## (111)-oriented BiBS3O12 surface in C2/c, #15, from the bulk band edges
ML-HSE results
ionization potential: 9.80 eV

## (001)-oriented RuSi2 surface in Cmce, #64, from the bulk band edges
ML-HSE results
ionization potential: 4.56 eV

## MgBeZn2Se4 in I-42m, (001) surface, from the bulk band edges
ML-HSE results
ionization potential: 6.19 eV

## (01-18)-oriented Bi14Te13S8 surface in R-3, #148, from the bulk band edges
ML-HSE results
ionization potential: 5.14 eV

## (100)-oriented K2Co(SeO3)2·4H2O surface in P21/c, #14, from the bulk band edges
ML-r2SCAN+U+rVV10 results
ionization potential: 5.65 eV

## CuGaS2 (copper gallium sulfide) in P-4m2, #115, (112) surface plane, from the bulk band edges
ML-r²SCAN results
ionization potential: 5.23 eV

## (121)-oriented KBa5Ru2H13O surface in P4/m, #83, from the bulk band edges
ML-HSE results
ionization potential: 4.26 eV

## EuPO4 in I41/amd, (101) surface, from the bulk band edges
ML-HSE results
ionization potential: 6.91 eV

## K5PdO2I in P4/mmm, (111) surface, from the bulk band edges
ML-HSE results
ionization potential: 2.67 eV

## (10-2)-oriented MgSc2Te4 surface in P21, #4, from the bulk band edges
ML-r²SCAN results
ionization potential: 5.30 eV

## (10-12)-oriented CaCoMnF6 surface in P-31c, #163, from the bulk band edges
ML-HSE results
ionization potential: 7.15 eV

## (10-10)-oriented CaBa(CO3)2 surface in R-3, #148, from the bulk band edges
ML-HSE results
ionization potential: 7.43 eV

## PrAsO4 (praseodymium arsenate) in I41/amd, #141, (100) surface plane, from the bulk band edges
ML-HSE results
remark: 4f levels left out
ionization potential: 8.80 eV

## CaAl2O4 (monocalcium aluminate) in Pna21, #33, (110) surface plane, from the bulk band edges
ML-r²SCAN results
ionization potential: 7.00 eV

## ZnBe4Se5 in P21, (10-1) surface, from the bulk band edges
ML-HSE results
ionization potential: 6.36 eV

## (111)-oriented CaAlSn3F15 surface in Cm, #8, from the bulk band edges
ML-r²SCAN results
ionization potential: 7.82 eV